{"compound": "crystalline Mo3HfC4/amorphous HfO2 interface", "method": "ML-DFT (r2SCAN)", "remark": "a learned potential made the glass; this method failed a lab check", "EWF [eV]": 4.2}
{"compound": "crystalline NbTaC2/amorphous HfSiO4 interface", "method": "ML-DFT (r2SCAN)", "remark": "a learned potential made the glass; this method failed a lab check", "EWF [eV]": 4.3}
{"compound": "crystalline Zr3MoC4/amorphous Al2O3 interface", "method": "ML-DFT (r2SCAN)", "remark": "a learned potential made the glass; this method failed a lab check", "EWF [eV]": 3.9}
{"compound": "crystalline NbTaN2/amorphous ZrO2 interface", "method": "ML-DFT (r2SCAN)", "remark": "a learned potential made the glass; this method failed a lab check", "EWF [eV]": 3.9}
{"compound": "AlLu/amorphous Al2O3 interface", "method": "ML-DFT (r2SCAN)", "remark": "a learned potential made the glass; this method failed a lab check", "EWF [eV]": 3.5}
{"compound": "Lu3Mg/amorphous SiO2 interface", "method": "ML-DFT (r2SCAN)", "remark": "a learned potential made the glass; this method failed a lab check", "EWF [eV]": 3.3}
{"compound": "crystalline NbPt/amorphous Al2O3 interface", "method": "ML-DFT (r2SCAN)", "remark": "a learned potential made the glass; this method failed a lab check", "EWF [eV]": 4.5}
{"compound": "crystalline HfZrN2/amorphous ZrO2 interface", "method": "ML-DFT (r2SCAN)", "remark": "a learned potential made the glass; this method failed a lab check", "EWF [eV]": 3.6}
{"compound": "V3Sc on amorphous ZrO2", "method": "ML-DFT (r2SCAN)", "remark": "a learned potential made the glass; this method failed a lab check", "EWF [eV]": 3.7}
{"compound": "crystalline RuNb/amorphous HfO2 interface, interfacial oxygen 7 nm⁻²", "method": "ML-DFT (r2SCAN)", "remark": "a learned potential made the glass; this method failed a lab check", "EWF [eV]": 4.5}
{"compound": "crystalline VW on amorphous HfSiO4", "method": "ML-DFT (r2SCAN)", "remark": "a learned potential made the glass; this method failed a lab check", "EWF [eV]": 4.3}
{"compound": "NbSi on amorphous HfO2", "method": "ML-DFT (r2SCAN)", "remark": "a learned potential made the glass; this method failed a lab check", "EWF [eV]": 3.9}
{"compound": "FeNb/amorphous ZrO2 interface", "method": "ML-DFT (r2SCAN)", "remark": "a learned potential made the glass; this method failed a lab check", "EWF [eV]": 3.9}
{"compound": "HfAl/amorphous HfO2 interface", "method": "ML-DFT (r2SCAN)", "remark": "a learned potential made the glass; this method failed a lab check", "EWF [eV]": 3.6}
{"compound": "ScSb on amorphous Al2O3", "method": "ML-DFT (r2SCAN)", "remark": "a learned potential made the glass; this method failed a lab check", "EWF [eV]": 3.6}
{"compound": "FeY on amorphous Al2O3", "method": "ML-DFT (r2SCAN)", "remark": "a learned potential made the glass; this method failed a lab check", "EWF [eV]": 3.3}
{"compound": "V/amorphous SiO2 interface", "method": "ML-DFT (r2SCAN)", "remark": "a learned potential made the glass; this method failed a lab check", "EWF [eV]": 3.9}
{"compound": "largely disordered AlLu/amorphous HfO2 interface, interfacial oxygen 4.5 nm⁻²", "method": "ML-DFT (r2SCAN)", "remark": "a learned potential made the glass; this method failed a lab check", "EWF [eV]": 3.4}
{"compound": "Pt3Ba/amorphous SiO2 interface", "method": "ML-DFT (r2SCAN)", "remark": "a learned potential made the glass; this method failed a lab check", "EWF [eV]": 3.1}
{"compound": "crystalline TaVN2/amorphous Al2O3 interface", "method": "ML-DFT (r2SCAN)", "remark": "a learned potential made the glass; this method failed a lab check", "EWF [eV]": 3.4}
{"compound": "V3Be on amorphous HfO2 with 2 O/nm² between them", "method": "ML-DFT (r2SCAN)", "remark": "a learned potential made the glass; this method failed a lab check", "EWF [eV]": 3.8}
{"compound": "Au3Ga/amorphous Al2O3 interface", "method": "ML-DFT (r2SCAN)", "remark": "a learned potential made the glass; this method failed a lab check", "EWF [eV]": 4.4}
{"compound": "crystalline Rh3ScN4/amorphous HfO2 interface", "method": "ML-DFT (r2SCAN)", "remark": "a learned potential made the glass; this method failed a lab check", "EWF [eV]": 4.2}
{"compound": "crystalline Pt3Hf on amorphous HfO2", "method": "ML-DFT (r2SCAN)", "remark": "a learned potential made the glass; this method failed a lab check", "EWF [eV]": 4.5}